Rough figures, taken from calculations and perturbed at random.

In the approximate r2SCAN+rVV10 description of 1L SnO in contact with Zn(0001), the unrelaxed work of separation is about 0.37 J/m².
Modelling a crystalline TaZr/a-HfSiO$_{4}$ gate stack, with 2 O/nm² at the interface (remark: a learned potential made the glass) with approximate DFT (r2SCAN), one finds that the unrelaxed work of separation is about 2.23 J/m².
In the approximate DFT (r2SCAN) description of a crystalline CdNb/a-HfO$_{2}$ gate stack (remark: a learned potential made the glass), the unrelaxed work of separation is about 1.7 J/m².
Estimated unrelaxed work of separation for crystalline Hf3NbC4 on amorphous Al2O3 with 4.5 O/nm² between them (remark: a learned potential made the glass) (approximate DFT (r2SCAN)): about 2.9 J/m².
For a crystalline HfMoN$_{2}$/a-ZrO$_{2}$ gate stack, with 4.5 O/nm² at the interface (remark: a learned potential made the glass), the unrelaxed work of separation expected from approximate DFT (r2SCAN) is 4.85 J/m².
This section concerns a Sc$_{3}$Ti/a-Al$_{2}$O$_{3}$ gate stack (remark: a learned potential made the glass), whose unrelaxed work of separation in approximate DFT (r2SCAN) is about 4.70 J/m².
Note that the approximate DFT (r2SCAN) unrelaxed work of separation for largely disordered AgBa on amorphous ZrO2 (remark: a learned potential made the glass) is about 3.28 J/m².
In approximate DFT (r2SCAN), the unrelaxed work of separation associated with an OsTi/a-HfO$_{2}$ gate stack (remark: a learned potential made the glass) is 3.16 J/m².
Our approximate DFT (r2SCAN) estimate of the unrelaxed work of separation for a Mn$_{3}$Ni/a-SiO$_{2}$ gate stack (remark: a learned potential made the glass) is about 1.06 J/m².
For 1L ZrSe$_{3}$ in contact with graphite, approximate r2SCAN+rVV10 gives the unrelaxed work of separation as about 1.23 J/m².
Approximate r2SCAN+rVV10 puts the unrelaxed work of separation for 1L HfSe$_{2}$ in contact with Ta(111) at 1.82 J/m².
We report the approximate r2SCAN+rVV10 unrelaxed work of separation for 1L arsenene in contact with Au(111) as 0.55 J/m².
With the approximate DFT (r2SCAN) functional, the unrelaxed work of separation for a crystalline Mo$_{3}$VC$_{4}$/a-ZrO$_{2}$ gate stack, with 2 O/nm² at the interface (remark: a learned potential made the glass) works out to about 2.57 J/m².
The predicted unrelaxed work of separation for monolayer Bi2Se3 on Os(0001) (remark: the sheet didn't stay whole), using approximate r2SCAN+rVV10, is 3.42 J/m².
In this work, the unrelaxed work of separation for an AlLu/a-SiO$_{2}$ gate stack (remark: a learned potential made the glass) at the approximate DFT (r2SCAN) level is about 2.1 J/m².
For the unrelaxed work of separation for a Co$_{3}$Ir/a-HfO$_{2}$ gate stack (remark: a learned potential made the glass), the approximate DFT (r2SCAN) value is 1.8 J/m².
Based on approximate r2SCAN+rVV10, the unrelaxed work of separation for 1L α-In$_{2}$Se$_{3}$ (tetrahedral In down) in contact with Td-MoTe$_{2}$ is estimated at 0.37 J/m².
Method: approximate DFT (r2SCAN); property: unrelaxed work of separation; structure: a Cd/a-SiO$_{2}$ gate stack (remark: a learned potential made the glass); value: 0.0 J/m².
